Compound, Space group, Theory, m_h* [m_e]
monoclinic Na3Sc3Mo2Pb4O12, P21/c, ML-r²SCAN+U, 1.30